About these data: all values are estimated by a machine-learned model of the named method and are neither calculated nor measured. Some random noise has been added.

The short answer is that the ML-estimated DFT (r2SCAN) segregation energy per atom (most stable interface position minus a position inside the semiconductor) for the silver interstitial where amorphous Al2O3 meets Si(001) (remark: an idealized interface; a learned potential made the glass) is about -0.89 eV.
ML-estimated DFT (r2SCAN) | amorphous Zr0.9Y0.1O1.95 on Si(001) with one palladium atom in an interstitial position at the interface (remark: an idealized interface; a learned potential made the glass) | dopant segregation energy (positive if the dopant prefers the semiconductor interior to every interface site) | about -0.1 eV
The ML-estimated DFT (r2SCAN) functional places the best-site segregation energy (interface minus semiconductor interior) for an extra molybdenum atom between lattice sites at the boundary between Ge(001) and a film of SrSi (remark: an idealized interface) at -2.18 eV.
With exchange and correlation described by ML-estimated DFT (r2SCAN), the bulk-to-interface transfer energy (dopant energy at the best interface site minus that in the semiconductor) for a single germanium atom replacing Si located at the Si(111)/Hf3Si2 (U3Si2 type) boundary (remark: an idealized interface) is about -0.39 eV.
The ML-estimated DFT (r2SCAN) number for the interfacial segregation energy of zinc occupying one Si site at the interface that Si(001) forms with Nb3Ge (remark: an idealized interface) is about -1.9 eV.
